Predictions of a model fitted to DFT for materials that may not exist (not first-principles results):

With ML-r2SCAN meta-GGA, we obtain for cubic CHf3Zn3 (space group Fd-3m, No. 227) (remark: without LO-TO splitting) a top zone-centre optical mode of 589 cm⁻¹.
Calculations on monoclinic Ba3Co2O12SrTa2 (space group P21/m, No. 11) with ML-r2SCAN+U (remark: without LO-TO splitting) yield a top zone-centre optical mode of 828 cm⁻¹.